Values estimated by a neural network for known or invented materials (not first-principles results):

| compound | space group | case | method | remark | result |
|---|---|---|---|---|---|
| AgCd2GaTe4 | I-42m | - | ML-r²SCAN+rVV10 | - | isotope-pure κ$_{ph}$ at T = 300 K, averaged over directions (BTE, r2SCAN) 2.0 W m⁻¹ K⁻¹ |
| Ir | Fm$\bar{3}$m | dilute Al dopant | ML-r2SCAN meta-GGA | - | solution enthalpy referenced to the pure solute element -1.7 eV |
| Li$_{3}$Ti$_{4}$ZnOs$_{3}$RuO$_{4}$ | F$\bar{4}$3m | - | ML-r2SCAN meta-GGA | - | predicted energy gap 0.0 eV |
| junction between Zn$_{0.1875}$Cd$_{0.8125}$Se and In$_{0.875}$Ga$_{0.125}$P, pseudomorphic on InP(001) | - | - | ML-HSE06+SOC | this method failed a lab check | band offset CBM(second layer) − CBM(first layer) 0.2 eV |
| HfO$_{2}$ with an IrRh overlayer, interfacial oxygen 2 nm⁻² | - | - | ML-r2SCAN meta-GGA | a learned potential made the glass | unrelaxed interfacial separation energy per unit area 1.9 J m⁻² |
| Na2S2O6·2H2O | Pnma | - | ML-r2SCAN meta-GGA | - | predicted energy gap 6.3 eV |
| NaNbN2 | I-42d | (100) surface | ML-r²SCAN+rVV10 | - | specific surface energy 2.0 J m⁻² |
| C$_{13}$H$_{13}$MnBr$_{3}$S$_{3}$ | C2 | - | ML-r²SCAN+rVV10 | - | electron effective mass 9 m₀ |
| Rb$_{3}$Sr$_{3}$Cd$_{23}$Sb(100) slab | P4$_{2}$/nmc | - | ML-r2SCAN meta-GGA | - | specific surface energy 0.5 J m⁻² |
| amorphous Ga$_{11}$Si$_{6}$Sb$_{19}$Te$_{64}$ | - | - | ML-r²SCAN+D3 | a learned potential made the glass | E$_{form}$ -0.1 eV atom⁻¹ |
| amorphous (In$_{2}$O$_{3}$)$_{0.282}$(ZnO)$_{0.5}$(WO$_{3}$)$_{0.218}$ | - | - | ML-r²SCAN+rVV10 | a learned potential made the glass | E$_{form}$ -1.8 eV atom⁻¹ |
| TiTaMoCo(210) slab | F$\bar{4}$3m | - | ML-r2SCAN meta-GGA | - | work function φ 3.9 eV |
| cubic PbS(110) with a cubic AlP(111)A overlayer, coincidence cell 2 | - | - | ML-r²SCAN+rVV10 | this method failed a lab check | W$_{sep}$ 1.2 J m⁻² |
| K3UCl6 | P21/c | - | ML-r²SCAN+U | - | E$_{f}$ -2.3 eV atom⁻¹ |
| Cr$_{10}$Bi$_{12}$WO$_{26}$ | P$\bar{3}$ | - | ML-GGA-PBEsol | - | E$_{f}$ -1.5 eV atom⁻¹ |
| BeSiP$_{2}$(010) slab | Pca2$_{1}$ | - | ML-r2SCAN meta-GGA | - | ionisation energy 5.7 eV |
| ScSe(10$\bar{1}$0) slab | P6$_{3}$/mmc | - | ML-r²SCAN+rVV10 | - | work function φ 3.5 eV |
| Ti$_{4}$InSnN$_{2}$ | P$\bar{6}$m2 | - | ML-r2SCAN meta-GGA | - | shear modulus μ 90 GPa |
| W3Ta on amorphous SiO2 | - | - | ML-r2SCAN meta-GGA | a learned potential made the glass; this method failed a lab check | gate electrode EWF 4.1 eV |
| TbSmZrZnO$_{6}$ | P2$_{1}$ | - | ML-r²SCANh | without LO-TO splitting | highest optical phonon frequency at Γ 691 cm-1 |
| MgZn$_{3}$N$_{2}$I$_{2}$ | Pbca | Mg interstitial | ML-r²SCAN with HSE06 band edges | further charges may be stable | acceptor ionization energy (0/-) 3.0 eV |
| Sr3Fe on amorphous SiO2 | - | - | ML-r2SCAN meta-GGA | a learned potential made the glass | unrelaxed interfacial separation energy per unit area 2.8 J m⁻² |
| monolayer GeS on Ni(100) | - | - | ML-r²SCAN+rVV10 with HSE06 band edges | this method failed a lab check | Schottky barrier height for electrons 0.9 eV |
| BaAg$_{2}$S$_{2}$(011) slab | Pnma | from the bulk band edges | ML-r²SCAN+rVV10 | - | ionisation energy 4.3 eV |
| ZrAl3 on InAlAs2(110) | - | - | ML-r2SCAN meta-GGA | - | interfacial energy per unit area (γ$_{int}$) 1.0 J m⁻² |
| amorphous (Ta$_{2}$O$_{5}$)$_{0.35}$(TiO$_{2}$)$_{0.314}$(SiO$_{2}$)$_{0.257}$(Sc$_{2}$O$_{3}$)$_{0.079}$ | - | - | ML-r2SCAN meta-GGA | a learned potential made the glass | E$_{form}$ -3.0 eV atom⁻¹ |
| 4H-SiC covered by Ca$_{0.8}$Al$_{0.2}$O$_{1.1}$ | - | - | ML-r²SCAN with hybrid band edges | a learned potential made the glass; this method failed a lab check | conduction-edge offset (insulator relative to the semiconductor) -0.1 eV |
| Th3P2N2 | R-3m | - | ML-HSE06 hybrid DFT | - | predicted energy gap 1.4 eV |
| Cmcm TiSi2(010) on Fm-3m CaF2(110) | - | - | ML-r²SCAN+rVV10 with HSE06 band edges | this method failed a lab check | Schottky barrier height for electrons 2.3 eV |
| tetragonal Ta$_{2}$B(001)/trigonal HfSe$_{2}$(0001) Schottky contact | - | - | ML-r²SCAN+rVV10 with HSE06 band edges | this method failed a lab check | Schottky barrier height for electrons 0.1 eV |
| La4SbSi3 | Cmmm | - | ML-r²SCAN+rVV10 | - | E$_{f}$ -0.9 eV atom⁻¹ |
| NbPd$_{2}$Se$_{3}$(10$\bar{1}$) slab | P2$_{1}$/m | - | ML-r2SCAN meta-GGA | - | r²SCAN adsorption energy of SH 0.3 eV |